formula	symmetry	functional	electrical resistivity at 300 K [uOhm cm]
monoclinic Co₆Pd₁₃Pt₁₃	Pm, monoclinic	ML-DFT (r2SCAN)	13
triclinic Al₄LaSc₅	P1, triclinic	ML-DFT (r2SCAN)	85
cubic Fe₂SnTi	Fm3̄m, cubic	ML-DFT (PBEsol)	40
rhombohedral Al₄OSc₃	R3̄m, rhombohedral	ML-DFT (PBEsol)	34
orthorhombic InSi₃Sr₄	Pmm2, orthorhombic	ML-DFT (r2SCAN)	66
Pr3InN	Pm-3m	ML-DFT (r2SCAN)	31
monoclinic CuHf₃N₈Ti₈	C2/m, monoclinic	ML-DFT (PBEsol)	59
tetragonal HfMn₂Ni₉	P4/mmm, tetragonal	ML-DFT (r2SCAN)	14
cubic IrSn₁₅Te₁₆	Im3̄m, cubic	ML-DFT (r2SCAN)	111
orthorhombic Ca₂Pd₃Sb₄Sn₂Sr	Cmcm, orthorhombic	ML-DFT (r2SCAN)	48
cubic Au₂CaPd	Fm3̄m, cubic	ML-DFT (r2SCAN)	9
rhombohedral Cu₂Sb₂Y₃	R3̄m, rhombohedral	ML-PBEsol + spin-orbit coupling	54
monoclinic Mo₄Te₃	P2₁/m, monoclinic	ML-DFT (r2SCAN)	157
tetragonal Au₂Cs₄Si₆Tc₆Y₃	I4/mmm, tetragonal	ML-DFT (r2SCAN)	60
orthorhombic LuMg₇Pt₁₆	Pmmm, orthorhombic	ML-PBEsol + spin-orbit coupling	22
monoclinic C₅In₂NiTi₁₀	Pc, monoclinic	ML-DFT (r2SCAN)	54